# Properties predicted by machine learning for real and hypothetical materials (not simulated directly)

Calculations on the (001) surface of Tl2Zn3Se4 (Ibam) with ML-DFT (r2SCAN) yield an IP of 4.42 eV.
With ML-DFT (r2SCAN), we obtain for the (110) TiO₂ surface (Fd3̄m, No. 227) an IP of 7.94 eV.
With ML-r2SCAN+rVV10, we obtain for the (010) Mo₃Cs₇O₁₃ surface (P1̄, No. 2) an IP of 4.42 eV.
With ML-r2SCAN+U, we obtain for the (010) Cu₃Si₃GeO₁₁ surface (P1̄, No. 2) an IP of 7.39 eV.